Predictions of a model fitted to DFT (not first-principles results).

orthorhombic Mg₃Ta (Imm2, No. 44)
functional: ML-r²SCAN
electron-phonon resistivity at 300 K: 22.1 μΩ·cm